formula, symmetry, method, volume-normalised absorption cross-section of a small spherical particle in water over 400–700 nm [μm²/μm³]
Y2GaAl, P4/mmm, ML-r²SCAN, 12